Surrogate-model predictions

Compound & Theory & Remark & Work of separation W$_{sep}$ [J/m^2] \\
\hline
I4/mcm Nb5Ge3(110) on Fm-3m CoSi2(110) & ML-estimated r²SCAN+rVV10 & - & 4 \\
Pm-3m CoGa(110) on Fd-3m Ge(100) & ML-estimated r²SCAN+rVV10 & this method failed a lab check: work of separation & 2.5 \\
hexagonal Ru(0001) on top of L12 VIr$_{3}$(110) & ML-estimated r²SCAN+rVV10 & - & 5.1 \\
Pm-3m BaSnO3(110) on R-3c TeO3(01-12) & ML-estimated r²SCAN+rVV10 & - & 2 \\
P63/mmc Mg(10-10) on Fm-3m HfB12(110) & ML-estimated r²SCAN+rVV10 & - & 2.8 \\
Ti-terminated Ti$_{5}$Si$_{3}$(10$\bar{1}$1)/Pb(001) interface & ML-estimated r²SCAN+rVV10 & this method has passed no lab check, and failed one on pairs that react & 1.9 \\
hexagonal YGa$_{2}$(0001) on top of hexagonal Cd(0001) & ML-estimated r²SCAN+rVV10 & - & 1.9 \\
Cmcm YGe(001) on P63/mmc GaS(0001) & ML-estimated r²SCAN+rVV10 & this method failed a lab check: work of separation & 0.6 \\